A fitted model's guesses (not calculations)

We ran ML-r²SCAN on rhombohedral Fe₇Ni₂Pd₄₂Rh₁₄Y₃ [R3̄m] and found that its d ln M/d ln V is 0.4.
We ran ML-r²SCAN on orthorhombic Al₃Sn₂V [Cmmm] and found that its d ln M/d ln V is 3.0.